Task: estimate the ML-HSE06 result for rhombohedral Ni₂SnO₄ (space group R3).
Answer: high-frequency dielectric constant ε_∞ 4.34